Rough figures, taken from calculations and perturbed at random

| Formula | Symmetry | Case | Functional | Remark | Result |
|---|---|---|---|---|---|
| monoclinic HfO2 | P21/c | In on Hf's site next to interstitial F | approximate HSE06 | In_Hf–F_i can rearrange into a lower defect; F_i can rearrange into a lower defect | binding energy with the Fermi level at the conduction band's bottom -0.18 eV |
| α-Al2O3 | R-3c | Zn-on-Al substitution adjacent to one F atom in place of a host O atom | approximate HSE06 | - | binding energy (positive if they attract) (F_O(-1) + Zn_Al(-1) → F_O–Zn_Al(-2)) 1.03 eV |